Task: estimate the ML-r2SCAN and r2SCAN+rVV10 result for BaSrCuH4F in Ama2, no. 40.
Answer: low-frequency dielectric constant 10.9

Q: What does ML-r2SCANh give for MoO3 in P2_12_12_1, no. 19?
A: The low-frequency dielectric constant is 25.1.

Q: What does ML-r2SCAN give for Ag2AsAlS4 in P-1, no. 2?
A: The low-frequency dielectric constant is 10.7.

Task: estimate the ML-r2SCAN and r2SCAN+rVV10 result for Zn7Be7Se10S4 in Cc, no. 9.
Answer: low-frequency dielectric constant 8.5

Q: What does ML-r2SCAN+U and HSE06 give for MoAsO4 in P2_1/c, no. 14?
A: The low-frequency dielectric constant is 9.3.

Task: estimate the ML-r2SCANh result for LiAlGeS4 in I-4, no. 82.
Answer: low-frequency dielectric constant 6.9

Q: What does ML-r2SCAN and HSE06 give for LuSF in R-3m, no. 166?
A: The low-frequency dielectric constant is 12.3.

Task: estimate the ML-r2SCAN result for Y3InTe6 in I41/amd.
Answer: low-frequency dielectric constant 14.7